These calculated values have been blurred a little, so none is exact

approximate HSE06 run on wurtzite GaN, Al on Ga's site next to Be on Ga's site finished: neutral-state association energy = 0.37 eV
approximate HSE06 run on bulk hexagonal BN, Mg_B-V_N pair finished: binding energy of the complex formed via Mg_B(-1) + v_N(+1) → Mg_B–v_N(0) = 4.81 eV
approximate HSE06 run on diamond cubic Si (Fd-3m), Ge_Si-Pt_Si pair finished: binding energy evaluated at the conduction band's bottom = -0.3 eV
approximate HSE06 run on bixbyite In2O3, F_i defect in the first coordination shell of F at a site normally held by O (remark: F_i can rearrange into a lower defect) finished: binding energy when E_F lies at the conduction band's bottom = 1.13 eV
approximate HSE06 run on hexagonal La2O3 (P-3m1), O vacancy paired with the O vacancy finished: complex binding energy for total charge +3 = -0.33 eV
approximate HSE06 run on C (Fd-3m), nearest-neighbour pair of substitutional S on the C site and Si occupying one C site finished: binding energy, neutral complex from neutral partners = -0.53 eV
approximate HSE06 run on 4H-SiC, Ti on Si's site next to a vacancy of Si (remark: Ti_Si–v_Si(-1) can rearrange into a lower defect; Ti_Si–v_Si can rearrange into a lower defect; v_Si can rearrange into a lower defect) finished: pair binding energy for a Fermi level at mid-gap = 0.25 eV
approximate HSE06 run on o-HfO2 (Pca21), F_O-V_O pair finished: complex binding energy with E_F at the conduction band's bottom = 0.87 eV
approximate HSE06 run on cubic BAs (F-43m), substitutional Be on the B site and a single As atom replacing B side by side finished: binding energy with pair and constituents neutral = 1.65 eV
approximate HSE06 run on wurtzite AlN, Ti on the Al site next to Zn at an Al site finished: pair binding energy at total charge +1 = 0.42 eV
approximate HSE06 run on cubic InP (F-43m), nearest-neighbor pair of a V_P vacancy and Si on the In site finished: association energy for Si_In(+1) + v_P(0) → Si_In–v_P(+1) = 0.2 eV
approximate HSE06 run on In0.5Ga0.5As, with In and Ga in alternate (001) planes (the real alloy is mostly random), Si substituting for Ga paired with a vacancy on the As site finished: complex binding energy for total charge 0 = 0.64 eV